{"formula": "BiBa2VO6", "sg": "Cmcm", "case": "neutral oxygen vacancy (Vac_O), μ_O at the O-rich limit", "xc": "ML-r2SCAN meta-GGA", "formation enthalpy [eV]": 4.0}
{"formula": "Mg3Cr2Zn18", "sg": "P2/m", "case": "neutral Cr vacancy, Cr-rich", "xc": "ML-r2SCAN meta-GGA", "formation enthalpy [eV]": 0.5}
{"formula": "Gd2USe5", "sg": "Pnma", "case": "neutral gadolinium vacancy (V_Gd), μ_Gd at the Gd-rich limit", "xc": "ML-r2SCAN meta-GGA", "formation enthalpy [eV]": 5.4}
{"formula": "Cs3AlP2", "sg": "C2/c", "case": "neutral phosphorus vacancy (V_P), μ_P at the P-rich limit", "xc": "ML-r2SCAN+rVV10", "formation enthalpy [eV]": 3.1}
{"formula": "MnGa2Se2S2", "sg": "C2", "case": "neutral S vacancy, S-rich", "xc": "ML-r2SCAN+rVV10", "formation enthalpy [eV]": 3.0}
{"formula": "Zn3AlAs3", "sg": "C222_1", "case": "neutral zinc vacancy (V_Zn), μ_Zn at the Zn-rich limit", "xc": "ML-r2SCAN+rVV10", "formation enthalpy [eV]": 1.2}
{"formula": "CsBC3BrF9", "sg": "P2_13", "case": "neutral boron vacancy (V_B), μ_B at the B-rich limit", "xc": "ML-r2SCAN meta-GGA", "formation enthalpy [eV]": 4.0}
{"formula": "Cs12BaY13SbS25", "sg": "R3", "case": "neutral S vacancy, S-rich", "xc": "ML-r2SCAN meta-GGA", "formation enthalpy [eV]": 5.1}
{"formula": "Sr2Ga2Ge", "sg": "C2/m", "case": "neutral Ga vacancy, Ga-rich", "xc": "ML-r2SCAN meta-GGA", "formation enthalpy [eV]": 1.2}
{"formula": "Cu6GeO8", "sg": "I422", "case": "neutral O vacancy, O-rich", "xc": "ML-r2SCAN meta-GGA", "formation enthalpy [eV]": 2.4}
{"formula": "ZnSi4Ru2Pt", "sg": "I4/mmm", "case": "neutral Si vacancy, Si-rich", "xc": "ML-r2SCAN meta-GGA", "formation enthalpy [eV]": 0.5}
{"formula": "Sc2Cu2In", "sg": "P4/mbm", "case": "neutral Cu vacancy, Cu-rich", "xc": "ML-r2SCAN meta-GGA", "formation enthalpy [eV]": 0.9}